formula; space group; system; method; result
Sn3In2Co; Cmmm; -; ML-DFT (r2SCAN); imaginary part of the dielectric function at 633 nm 31.4
Ti6ZrGa2; P31m; -; ML-DFT (r2SCAN); resistivity–mean free path product along the best axis 19.4 ×10⁻¹⁶ Ω m²
CaCu9Zn4; I4/mcm; -; ML-DFT (r2SCAN); root-mean-square Fermi velocity 6.54 ×10⁵ m/s
MgIn4Sb2; P-6m2; -; ML-r2SCAN+rVV10; ν 0.404
Ba4YAl3Zn6Sn3; P-4m2; -; ML-DFT (r2SCAN); interconnect figure of merit ρλ 31.7 ×10⁻¹⁶ Ω m²
Ba4Ce3ThN8; R-3m; -; ML-r2SCAN shifted to the HSE06 gap; real refractive index (589 nm) 3.33
In4Te3; R-3m; -; ML-DFT (r2SCAN); DOS at the Fermi level 0.280 per eV per atom
Mg6Co5Zn; Imma; -; ML-DFT (r2SCAN); P(E_F) -16 %
SiAuIn; P-6m2; -; ML-DFT (r2SCAN); root-mean-square Fermi velocity 10.1 ×10⁵ m/s
Sc4YSb5; I4/m; -; ML-r2SCAN+rVV10; single-crystal elastic constant C13 38 GPa
Ba3Pd4Si4; I-43m; -; ML-DFT (r2SCAN); ratio of absorption cross-section to particle volume for a small sphere suspended in water at wavelengths of 700 to 1350 nm 7.87 μm²/μm³
Cs5KTi2O7; P-1; -; ML-r2SCAN+SOC; spin-splitting energy ΔE (CB) 0.0 meV
Li2RaMg(PO4)2; P-3; at a temperature of 300 K; ML-DFT (r2SCAN); κ-weighted median phonon relaxation time 7.5 ps
CsH2PO4; Fdd2; at a temperature of 300 K; ML-DFT (r2SCAN); lattice thermal conductivity along [001] 0.90 W/m-K
Rb6Ge2O7; Cc; -; ML-hybrid DFT (HSE06); estimated minimum vertical gap between the valence and conduction bands 4.47 eV
BiHfZr3Te3; P-6m2; -; ML-DFT (r2SCAN); F_vib(298 K) -40 meV/atom